Machine-learning estimates, not calculations

crystal  system  theory  remark  transition level above valence band (-1/-2) [eV]
monoclinic HfO2  one P atom in place of a host O atom immediately neighbouring Ti substituting for Hf  ML-HSE06  shallow levels aren't counted  4.32